Machine-learning estimates for materials that may not exist

1. rhombohedral Al4Sc2GeO11 (R3): ML-DFT (r2SCAN) mean lattice thermal conductivity with one isotope of each element at 300 K by the Boltzmann equation in r2SCAN 12.1 W/(m K)